Estimated by a model fitted to DFT

P213 PdGa(100) on I4/mmm VNi3(001)
functional: surrogate r2SCAN+rVV10
work of interfacial separation: 3.74 J/m²

cubic TaC(100)/tetragonal Dy2O2Te(103)
functional: surrogate r2SCAN+rVV10
remark: this method failed a lab check: work of separation
work of interfacial separation: 1.17 J/m²

B3 BeTe(110)/orthorhombic RuGa2(111)
functional: surrogate r2SCAN+rVV10
work of interfacial separation: 0.82 J/m²

hexagonal Cr2AlC(0001)/trigonal V6C5(0001)
functional: surrogate r2SCAN+rVV10
work of interfacial separation: 6.36 J/m²